A machine-learned model estimated all of the following values to approximate the stated functional; they are not calculations or measurements. Some random noise has been added.

We consider Cu(001) on rock salt-structured TiC(110) with 6.3 atoms of C per square nanometre where the two meet (remark: not checked against measurements), for which the ML-estimated DFT-r2SCAN film-substrate work of separation (including relaxation, with the impurity remaining on the surface where it is more stable) is about 1.63 J/m².
In the ML-estimated r2SCAN+rVV10 description of the Mo(110)/TiO2-terminated cubic perovskite-structured SrTiO3(001) boundary decorated with 4.9e14 Si atoms per square centimetre (remark: this method failed a lab check: a work of adhesion's change between two substrates), the relaxed film-substrate work of separation is 1.3 J/m².
The ML-estimated r2SCAN+rVV10 functional places the relaxed separation work for Mo(110) in contact with TaN(11-20) (ε-TaN type) across an interface containing B at a dose of 2.6e14 cm^-2 (remark: this method has passed no lab check, and failed one on pairs that react) at 3.0 J/m².
As for the Ni(001)/fluorite-structured CaF2(111) interface after the addition of H at 3.4 atoms per nm² (remark: this method failed a lab check: a work of adhesion's change between two substrates), the relaxed interfacial work of separation with ML-estimated r2SCAN+rVV10 comes out at 0.7 J/m².
ML-estimated r2SCAN+rVV10 film-substrate work of separation (including relaxation, with the impurity remaining on the surface where it is more stable) for the Bi(0001)/TaN-terminated TaN(10-11) (tungsten carbide type) junction incorporating 11.9 atoms/nm² of C (remark: this method has passed no lab check, and failed one on pairs that react): 0.40 J/m².
ML-estimated r2SCAN+rVV10 puts the relaxed work of separation (impurity left on the energetically preferred surface) for Ti-terminated aluminium diboride-structured TiB2(0001) covered first with P at 12.6 atoms per nm² and then with Pd(111) (remark: this method has passed no lab check, and failed one on pairs that react) at 3.1 J/m².
